Within ML-r2SCAN, cubic VIrSn (space group F-43m, No. 216) is found to have an effective mass (holes) of 1.07 m_0.

Within ML-r2SCAN, orthorhombic Ag5BiTe4 (space group Cmc2_1, No. 36) is found to have an effective mass (holes) of 0.61 m_0.

Within ML-r²SCAN+U, orthorhombic Ag2CrF5 (space group Immm, No. 71) is found to have an effective mass (holes) of 4.8 m_0.

tetragonal CsRbPbSi (space group I4_1/a, No. 88) was studied in ML-r2SCAN, where its effective mass (holes) equals 2.00 m_0.

Within ML-r²SCAN+rVV10, monoclinic ordered SiTe0.5S1.5 (space group C2/m, No. 12) is found to have an effective mass (holes) of 1.47 m_0.

Ca2Sc6IrAuO15 (space group C2/c) was studied in ML-r2SCAN, where its effective mass (holes) equals 11.4 m_0.

orthorhombic Al(C2N3)(CN2) (space group Pmma, No. 51) was studied in ML-r²SCAN+rVV10, where its effective mass (holes) equals 1.46 m_0.

BiMgF5 (space group C2/c) was studied in ML-r2SCAN, where its effective mass (holes) equals 2.80 m_0.